Q: What does ML-r²SCAN+rVV10 give for triclinic Al$_{2}$P$_{7}$Rb$_{4}$Sr$_{3}$ [P1]?
A: The vibrational free energy (100 K) is 27 meV/atom.

Q: What does ML-DFT-r2SCAN give for orthorhombic strontium orthotitanate (Sr$_{2}$TiO$_{4}$) [Pbam]?
A: The cohesive energy is 6.0 eV/atom.

Q: What does ML-DFT-r2SCAN give for orthorhombic As$_{2}$HNb$_{4}$ [Pbam]?
A: The colour CIELAB (L*) is 78.

Q: What does ML-r²SCAN+rVV10 shifted to the HSE06 gap give for triclinic C$_{26}$H$_{40}$TiN$_{2}$O$_{2}$ [P$\bar{1}$]?
A: The direct absorption at 589 nm is 0 per μm.

Task: estimate the ML-DFT-r2SCAN result for trigonal Ac$_{2}$B$_{7}$Co$_{8}$Gd [P$\bar{3}$m1].
Answer: spin polarisation of current 8 %

Q: What does ML-DFT-r2SCAN give for rhombohedral Hf$_{4}$MgO$_{24}$P$_{6}$ [R$\bar{3}$] (at 300 K)?
A: The median free path (heat carriers) is 28 nm.

Q: What does ML-r²SCAN + SOC give for Ba3Si4P6 [P21/m]?
A: The valence spin splitting coefficient α is 0.000 eV Å.

Task: estimate the ML-r²SCAN + SOC result for monoclinic Al$_{4}$KNa$_{3}$O$_{16}$Si$_{4}$ [P2$_{1}$].
Answer: conduction spin splitting coefficient α 0.035 eV Å